Estimated by a model fitted to DFT

Within ML-estimated HSE06 hybrid DFT, a Li atom occupying a Hf lattice site paired with an Y atom occupying a Hf lattice site in monoclinic HfO2 is found to have an E_b ((Li_Hf-Y_Hf) (q = -4) formed from Li_Hf (q = -3) + Y_Hf (q = -1), energy released on pairing) of -0.45 eV.